Machine-learning estimates, not calculations

HfO2 (Pca21), Lu_Hf-Cr_i pair by estimated HSE06 → charge-neutral pair binding energy 3.66 eV